Surrogate-model predictions

RhTe(101̄1) [P6₃/mmc] with a HfRu(111) [Pm3̄m] overlayer by surrogate r2SCAN+rVV10 → work of separation per unit area 3.6 J m⁻²